Surrogate-model predictions

Calculations on a film of InSb(111)A on RbDyO₂(0001) with ML-predicted r2SCAN+rVV10 yield a work of separation of 0.32 J/m². Calculations on a film of NbP(101) on MoSe₂(0001) with ML-predicted r2SCAN+rVV10 (remark: this method failed a lab check: work of separation) yield a work of separation of 0.48 J/m². Calculations on a film of CsICl₂(011̄2) on HfS₂(0001) with ML-predicted r2SCAN+rVV10 yield a work of separation of 0.16 J/m². Calculations on a film of Cu(110) on PrAlO₃(112̄0) with ML-predicted r2SCAN+rVV10 (remark: this method failed a lab check: work of separation) yield a work of separation of 1.26 J/m². Calculations on a film of AuZn(111) on TiC(100) with ML-predicted r2SCAN+rVV10 yield a work of separation of 2.02 J/m². With ML-predicted r2SCAN+rVV10, we obtain for Pm-3m CoGa(111) on P3121 BaZnO2(10-10) (remark: this method failed a lab check: work of separation) a work of separation of 1.9 J/m². Calculations on a film of WB(001) on CsAu(110) with ML-predicted r2SCAN+rVV10 (remark: this method failed a lab check: work of separation) yield a work of separation of 1.11 J/m². Calculations on a film of NiSb(101̄1) on LaRh(010) with ML-predicted r2SCAN+rVV10 yield a work of separation of 2.09 J/m². Calculations on a film of TaS₃(101̄) on cubic CsPbBr₃(110) with ML-predicted r2SCAN+rVV10 (remark: this method failed a lab check: work of separation) yield a work of separation of 0.24 J/m². With ML-predicted r2SCAN+rVV10, we obtain for a film of Zr₃AlN(001) on FeSi(100) (remark: this method failed a lab check: work of separation) a work of separation of 3.9 J/m². With ML-predicted r2SCAN+rVV10, we obtain for a film of HfIr₃(111) on Pt(110) a work of separation of 4.61 J/m². With ML-predicted r2SCAN+rVV10, we obtain for a film of bcc W(110) on SrBi₂O₄(100) (remark: this method failed a lab check: work of separation) a work of separation of 1.21 J/m². With ML-predicted r2SCAN+rVV10, we obtain for a film of rhombohedral BaTiO₃(112̄0) on Al₂TiO₅(010) a work of separation of 1.3 J/m². Calculations on I4/mcm Ta2Ni(110) on Pm-3m ScPt3(111) with ML-predicted r2SCAN+rVV10 yield a work of separation of 5.08 J/m². With ML-predicted r2SCAN+rVV10, we obtain for a film of NaCl(110) on Y₂Si₂O₇(110) a work of separation of 0.61 J/m². With ML-predicted r2SCAN+rVV10, we obtain for a film of BaAg₅(112̄1) on LuIr₂(110) a work of separation of 2.59 J/m². Calculations on a film of NiS(101̄1) on Na₂PtO₂(011) with ML-predicted r2SCAN+rVV10 (remark: this method failed a lab check: work of separation) yield a work of separation of 0.72 J/m². Calculations on P63/mmc La(0001) on P4/mmm NbRu(111) with ML-predicted r2SCAN+rVV10 yield a work of separation of 3.72 J/m². With ML-predicted r2SCAN+rVV10, we obtain for Pm-3n Nb3Ge(100) on Fm-3m ThN(100) a work of separation of 2.99 J/m². Calculations on P63/mmc Cr2AlC(0001) on I4/mmm In(101) with ML-predicted r2SCAN+rVV10 yield a work of separation of 3.02 J/m². With ML-predicted r2SCAN+rVV10, we obtain for a film of RuP₂(010) on monoclinic HfZrO₄(102) [ferroelectric hafnia (210)] a work of separation of 1.19 J/m². Calculations on a film of ScSb(100) on SrNbO₃(010) with ML-predicted r2SCAN+rVV10 yield a work of separation of 1.69 J/m². With ML-predicted r2SCAN+rVV10, we obtain for a film of ThN(100) on NbSb₂(101̄) a work of separation of 1.74 J/m². With ML-predicted r2SCAN+rVV10, we obtain for a film of BaMoO₃(100) on Y₂C₃(100) a work of separation of 2.73 J/m². With ML-predicted r2SCAN+rVV10, we obtain for P63/mmc Nb2AlC(0001) on R-3c TeO3(0001) (remark: this method failed a lab check: work of separation) a work of separation of 6.97 J/m². With ML-predicted r2SCAN+rVV10, we obtain for a film of Cu(110) on Ir₃Si(001) a work of separation of 4.23 J/m². Calculations on a film of ZrW₂(110) on TiO₂(101) (I4₁/amd) with ML-predicted r2SCAN+rVV10 (remark: this method failed a lab check: work of separation) yield a work of separation of 2.33 J/m². Calculations on a film of V(110) on Si₂N₂O(110) with ML-predicted r2SCAN+rVV10 (remark: this method failed a lab check: work of separation) yield a work of separation of 2.85 J/m². Calculations on a film of Ru₅Si₃(110) on LaRu₂(100) with ML-predicted r2SCAN+rVV10 yield a work of separation of 3.88 J/m². Calculations on a film of PtTe₂(0001) on YIr₂(111) with ML-predicted r2SCAN+rVV10 yield a work of separation of 2.13 J/m². Calculations on a film of Hf(0001) on Sr-terminated orthorhombic perovskite-structured SrSnO₃(010) with ML-predicted r2SCAN+rVV10 (remark: this method failed a lab check: a work of adhesion's change between two substrates) yield a work of separation of 1.65 J/m². Calculations on a film of SrHg(110) on rhombohedral LaAlO₃(101̄4) with ML-predicted r2SCAN+rVV10 (remark: this method failed a lab check: work of separation) yield a work of separation of 1.15 J/m².